V4Fe3Ni intermetallic in No. 47 by ML-r2SCAN meta-GGA => single-crystal elastic constant C11 228 GPa
indium tin antimonide InSnSb in No. 62 by ML-r²SCAN+rVV10 => single-crystal elastic constant C11 70 GPa
Y2O2(GeO3) in No. 40 by ML-r2SCAN meta-GGA => single-crystal elastic constant C11 215 GPa
magnesium zinc tin arsenide MgZnSn2As4 in No. 82 by ML-r²SCAN+rVV10 => single-crystal elastic constant C11 84 GPa
yttrium cobalt palladium carbide Y2Co2Pd2C in No. 12 by ML-r2SCAN meta-GGA => single-crystal elastic constant C11 191 GPa
Ca3ZnIn3CoSi2Rh4 in No. 107 by ML-r2SCAN meta-GGA => single-crystal elastic constant C11 149 GPa
Ag2Te3 in R-3m by ML-r²SCAN+rVV10 => single-crystal elastic constant C11 88 GPa
Ca2Fe3CoSi2Ge4 in No. 1 by ML-r2SCAN meta-GGA => single-crystal elastic constant C11 167 GPa
zirconium yttrium antimonide Zr4YSb5 in No. 87 by ML-r²SCAN+rVV10 => single-crystal elastic constant C11 163 GPa
HfGe2N4 in No. 62 by ML-r2SCAN meta-GGA => single-crystal elastic constant C11 338 GPa
Zr3AgIn3Si2 in P-62m by ML-r2SCAN meta-GGA => single-crystal elastic constant C11 158 GPa
Ti3Al3Fe7Cu2Ir5 in No. 149 by ML-r2SCAN meta-GGA => single-crystal elastic constant C11 316 GPa
Pt2CuZn intermetallic in No. 139 by ML-r2SCAN meta-GGA => single-crystal elastic constant C11 269 GPa
ScFe14Si5Ge in No. 8 by ML-r2SCAN meta-GGA => single-crystal elastic constant C11 271 GPa
ytterbium hafnium vanadium carbide YbHf2VC4 in No. 10 by ML-r2SCAN meta-GGA => single-crystal elastic constant C11 435 GPa
HfSc4TiInN2 in No. 63 by ML-r2SCAN meta-GGA => single-crystal elastic constant C11 235 GPa
BaZnInGa2 intermetallic in No. 44 by ML-r2SCAN meta-GGA => single-crystal elastic constant C11 90 GPa
ZrCuIr intermetallic in No. 62 by ML-r2SCAN meta-GGA => single-crystal elastic constant C11 246 GPa
YbO4Ni in No. 216 by ML-r2SCAN meta-GGA => single-crystal elastic constant C11 231 GPa
Pb3Se2Te2 in C2/m by ML-r²SCAN+rVV10 => single-crystal elastic constant C11 49 GPa
GeTeSe in No. 33 by ML-r²SCAN+rVV10 => single-crystal elastic constant C11 41 GPa
Sc3Mn8Pd in R-3m by ML-r2SCAN meta-GGA => single-crystal elastic constant C11 154 GPa
NAu6Al2 in No. 12 by ML-r2SCAN meta-GGA => single-crystal elastic constant C11 185 GPa
SmCo4Al8 intermetallic in No. 139 by ML-r2SCAN meta-GGA => single-crystal elastic constant C11 283 GPa